MgSnS₂ in R3̄m | ML-r2SCAN+rVV10 | estimated minimum direct band gap: 1.35 eV